Estimates from a network trained on simulations for real and hypothetical materials

[ML-RPBE] orthorhombic Ga₂GeNi₃(100) surface (Pnma): DFT-RPBE adsorption energy E_ads of O = 0.49 eV
[ML-RPBE] trigonal B₃HfMg₂(101̄0) surface (P3̄m1): DFT-RPBE adsorption energy E_ads of H = -0.78 eV
[an ML model of the study of adsorption in HSE06 (starting from r2SCAN's structures)] monoclinic Mn(O₂)(SO₄)·4H₂O(101̄) surface (C2/c): HSE06 adsorption energy of O = 3.65 eV
[an ML model of the study of adsorption in HSE06+D4 (starting from r2SCAN+rVV10's structures)] tetragonal IrTi₂V(114) surface (P4₂/mmc): sulfur adsorption energy E_ads at the HSE06-D4 level = -3.78 eV
[ML-RPBE] cubic CuIr₂S₄(100) surface (Fd3̄m): DFT-RPBE CO adsorption energy = -1.36 eV
[ML-r²SCAN] C₂GeTi₃ MAX phase(101̄0) surface: fluorine adsorption energy calculated with the r²SCAN functional = -1.72 eV
[an ML model of the study of adsorption in HSE06+D4 (starting from r2SCAN's structures)] orthorhombic Co₄HoTh(212) surface (Pmmm): nitrogen adsorption energy E_ads at the HSE06-D4 level = -1.74 eV
[an ML model of the study of adsorption in HSE06 (starting from r2SCAN's structures)] CaCuO2 (R-3m), (10-14) surface: HSE06 adsorption energy of F = 0.67 eV
[ML-RPBE] triclinic Al₄Pd₂ScSr(110) surface (P1): DFT-RPBE CO adsorption energy = -1.19 eV
[an ML model of the study of adsorption in HSE06 (starting from r2SCAN's structures)] rhombohedral B₂NiO₆Zr(011̄2) surface (R3̄): HSE06 adsorption energy of H = 0.87 eV
[ML-r²SCAN] ZrFe2 (P63/mmc), (0001) surface: hydrogen adsorption energy calculated with the r²SCAN functional = -0.86 eV
[an ML model of the study of adsorption in HSE06+D4 (starting from r2SCAN's structures)] orthorhombic EuIn₂Rh(130) surface (Cmcm): HSE06-D4 adsorption energy of OH = -1.16 eV
[ML-RPBE] rhombohedral BiRh₄Zr₃(0001) surface (R3̄m): DFT-RPBE adsorption energy E_ads of N = -0.59 eV
[an ML model of the study of adsorption in HSE06+D4 (starting from r2SCAN's structures)] tetragonal Al₆CaCr₂Ni₃O₁₆(211) surface (I4₁/a): HSE06-D4 adsorption energy of OH = -1.10 eV
[ML-RPBE] tetragonal GaRh₂Sn(110) surface (P4/mmm): DFT-RPBE OH adsorption energy = 0.40 eV
[an ML model of the study of adsorption in HSE06 (starting from r2SCAN's structures)] cubic B₆Ti(111) surface (Pm3̄m): ΔE_ads(COOH) at the HSE06 level = -1.22 eV